{"formula": "trigonal ULiNaBr6", "sg": "P-31c", "xc": "ML-r²SCAN+rVV10", "distance to the next conduction band of its spin [eV]": 0.0}